Machine-learning estimates, not calculations

We ran surrogate r²SCAN+rVV10 on cubic Cu3VS4 (100) on a tetragonal K2HgO2 (001) substrate and found that its work of separation is 0.83 J/m². We ran surrogate r²SCAN+rVV10 on rhombohedral BaGeF6 (10-10) on an orthorhombic Cd2GeAs4 (001) substrate and found that its work of separation is 0.4 J/m². We ran surrogate r²SCAN+rVV10 on tetragonal Ni3P (110) on a cubic KZnF3 (100) substrate (remark: this method failed a lab check: work of separation) and found that its work of separation is 0.79 J/m². We ran surrogate r²SCAN+rVV10 on L12 NbRh3 (100) on a tetragonal PbF4 (001) substrate (remark: this method failed a lab check: work of separation) and found that its work of separation is 3.61 J/m². When orthorhombic FeP2 (010) on a rhombohedral MgPdF6 (0001) substrate is calculated with surrogate r²SCAN+rVV10, the work of separation is 3.06 J/m². We ran surrogate r²SCAN+rVV10 on Pnma Ir2Si(001) on Fm-3m Ag(111) and found that its work of separation is 2.52 J/m². When Imma BaAg2(011) on Pnnm CuSe2(010) is calculated with surrogate r²SCAN+rVV10, the work of separation is 1.48 J/m². When orthorhombic Ag2BaSnSe4 (010) on a trigonal Nd2O2Se (0001) substrate is calculated with surrogate r²SCAN+rVV10, the work of separation is 0.64 J/m². We ran surrogate r²SCAN+rVV10 on α-Po (100) on a fcc Au (100) substrate and found that its work of separation is 1.31 J/m². When monoclinic Nb6C5 (11-1) on a zinc-blende ZnTe (110) substrate is calculated with surrogate r²SCAN+rVV10 (remark: this method failed a lab check: work of separation), the work of separation is 1.67 J/m². When tetragonal Ba2ZrO4 (001) on an InSe (0001) (P-6m2) substrate is calculated with surrogate r²SCAN+rVV10, the work of separation is 0.31 J/m². We ran surrogate r²SCAN+rVV10 on Ru(0001) on YOF(0001) (rhombohedral oxyfluoride structure) (remark: this method failed a lab check: a work of adhesion's change between two substrates) and found that its work of separation is 0.65 J/m². We ran surrogate r²SCAN+rVV10 on rhombohedral LaAlO3 (10-11) on a hexagonal MoTe2 (0001) substrate and found that its work of separation is 0.28 J/m². We ran surrogate r²SCAN+rVV10 on Pm-3m MgPd(100) on Cmc21 K2S3(010) (remark: this method failed a lab check: work of separation) and found that its work of separation is 1.55 J/m². We ran surrogate r²SCAN+rVV10 on cubic Mo3Si (110) on a monoclinic ZnWO4 (010) substrate (remark: this method failed a lab check: work of separation) and found that its work of separation is 1.72 J/m². When fcc Co (100) on a rhombohedral Ni3Se2 (11-20) substrate is calculated with surrogate r²SCAN+rVV10, the work of separation is 3.24 J/m².